# Output of a DFT surrogate for possibly hypothetical materials (not first-principles results)

| crystal | symmetry | method | remark | result |
|---|---|---|---|---|
| Al0.28Y0.27La0.25Si0.2Ox glass | - | ML-r2SCAN with HSE06's shift | a learned potential made the glass; this method failed a lab check | estimated Eg (Tauc) 5.99 eV |
| HfSc3InN4 | Cm | ML-r²SCAN | - | estimated Eg 0.00 eV |